Estimated by a model fitted to DFT

We ran ML-estimated HSE06 on Li at a Sn site next to a vacant Sn site in α-SnO in P4/nmm (remark: shallow levels aren't counted) and found that its ε(-1/-2) − E_V is 0.17 eV.
We ran ML-estimated HSE06 on Cd on C's site next to S on C's site in diamond and found that its binding energy for Cd_C(-1) + S_C(+2) → Cd_C–S_C(+1) is 3.9 eV.
When Hf in interstitial configuration [+2] in cuprite Cu2O is calculated with ML-HSE06, the kinetic barrier to long-range diffusion is 0.94 eV.
We ran surrogate HSE06 on Zn substituting for Ge with the Zn-on-Ge substitution as its nearest neighbour in Ge-I and found that its pair binding energy for a Fermi level at the valence band's top is -0.11 eV.
We ran ML-HSE06 on Sr on Al's site next to interstitial Mn in α-Al2O3 (remark: shallow levels aren't counted) and found that its +1/0 thermodynamic level below the CBM is 4.15 eV.
When sodium at an interstitial site neighboring vanadium at an interstitial site in 4H-SiC is calculated with surrogate HSE, the Eb for EF = Ev + Eg/2 (energy released on pairing) is 0.01 eV.
When Sr replacing a La atom beside a F atom occupying an O site in rhombohedral LaAlO3 is calculated with ML-HSE06, the complex binding energy with E_F at the conduction band's bottom is 0.23 eV.
We ran estimated r2SCAN on Ti_Si with a neighbouring V_Si in CoSi2 (fluorite-type) and found that its migration barrier is 1.96 eV.
When the As_Si-V_Si pair carrying total charge +1 in Si (diamond-cubic) is calculated with ML-estimated r2SCAN, the rate-limiting migration barrier is 1.18 eV.
We ran surrogate HSE06 on interstitial sodium beside a Ca_Hf substitution in monoclinic HfO2 and found that its energy lowering upon pairing, Ca_Hf(-2) + Na_i(+1) → Ca_Hf–Na_i(-1) is 0.77 eV.
We ran surrogate HSE06 on one K atom in an interstitial position and Ti on the Zr sublattice side by side in monoclinic ZrO2 and found that its binding energy (positive if they attract) (between neutral defects) is 2.15 eV.
When a single Ba atom replacing Ga as a nearest neighbour of the Y_Ga substitutional defect in beta-Ga2O3 in C2/m is calculated with surrogate HSE06 (remark: shallow levels aren't counted), the 0/-1 charge-state transition energy above the VBM is 1.29 eV.
We ran ML-predicted HSE06 on F on O's site next to Ta on Ge's site in alpha-quartz GeO2 in P3121 and found that its binding energy evaluated at mid-gap is -0.5 eV.
We ran estimated HSE06 on an interstitial C atom paired with C at an interstitial site at nearest-neighbour distance in SiGe, ordered as zinc blende (the real alloy is random) and found that its complex binding energy, C_i(-1) + C_i(0) → C_i–C_i(-1) is 2.47 eV.
We ran ML-HSE06 on Zr occupying one Al site with Na occupying one Al site as its nearest neighbour in wurtzite AlN and found that its binding energy (Fermi level at the conduction band's bottom) is -0.08 eV.
We ran estimated HSE06 on B at a site normally held by La as a nearest neighbour of Te on the O sublattice in hexagonal La2O3 (remark: shallow levels aren't counted) and found that its transition level above valence band (+8/+6) is 0.42 eV.
When Ga in place of one In atom paired with P substituting for O in bixbyite In2O3 is calculated with ML-estimated HSE06, the energy released by the reaction Ga_In(0) + P_O(+1) → Ga_In–P_O(+1) is 0.96 eV.
When a nearest-neighbor pair of an extra, interstitial K atom and an extra, interstitial Cu atom in B4 ZnO is calculated with ML-predicted HSE06, the complex binding energy for total charge +2 is -0.28 eV.
When Zn substituting for Be directly beside Ga occupying one Be site in α-BeO is calculated with ML-HSE06 (remark: shallow levels aren't counted), the -1/-3 level relative to the VBM is 8.76 eV.
When the Ga_Si-Mg_Hf complex in zircon-type HfSiO4 is calculated with ML-HSE06, the binding energy of the neutral pair is 0.79 eV.
We ran estimated HSE06 on Cu on W's site next to interstitial C in 2H-WS2 in P63/mmc and found that its binding energy (positive if they attract) (Fermi level at mid-gap) is 3.03 eV.
We ran surrogate HSE06 on a nearest-neighbor pair of an Y_Ga substitution and Re substituting for Ga in wurtzite GaN in P63mc (remark: shallow levels aren't counted) and found that its +1/0 level, VBM-referenced is 2.52 eV.
When the C_Se-Na_i pair in 2H-WSe2 is calculated with ML-HSE06, the charge-conserving binding energy for C_Se(-1) + Na_i(+1) → C_Se–Na_i(0) is 0.65 eV.
When Zr on Ga's site next to interstitial Be in zinc-blende GaP is calculated with ML-predicted HSE06, the binding energy (positive if they attract) (Zr_Ga(+1) + Be_i(0) → Zr_Ga–Be_i(+1)) is 0.59 eV.
We ran surrogate HSE06 on C at a site normally held by P adjacent to Ga on the P sublattice in zinc-blende InP and found that its binding energy when E_F lies at the conduction band's bottom is -0.3 eV.
When Re on the N site paired with a N vacancy in ZrN in Fm-3m (rock-salt) is calculated with ML-estimated r2SCAN, the migration barrier is 3.99 eV.
When Cu at an interstitial site in the first coordination shell of an interstitial Cr atom in α-quartz SiO2 is calculated with estimated HSE06, the defect-pair binding energy for Cr_i(0) + Cu_i(0) → Cr_i–Cu_i(0) is 1.91 eV.
When O occupying one Si site in the first coordination shell of Te on the O sublattice in orthorhombic Si2N2O is calculated with ML-estimated HSE06 (remark: shallow levels aren't counted), the +1/0 level relative to the VBM is 1.66 eV.
We ran ML-estimated HSE06 on the -1 state of Nb on the Sc site paired with a Sc vacancy in bixbyite Sc2O3 and found that its migration barrier is 3.4 eV.
We ran estimated r2SCAN on the interstitial Bi atom in charge state +1 in bixbyite Y2O3 and found that its diffusion barrier is 1.25 eV.
When Ca at a site normally held by Ce and F at an interstitial site on neighbouring sites in fluorite CeO2 is calculated with ML-predicted HSE06, the charge-conserving binding energy for Ca_Ce(-1) + F_i(0) → Ca_Ce–F_i(-1) is 1.21 eV.